Output of a DFT surrogate for possibly hypothetical materials (not simulated directly)

Task: estimate the ML-r²SCAN+U result for the (1 1 -1) face of CaTaThOsO7 (Imm2).
Answer: surface energy 1.3 J/m2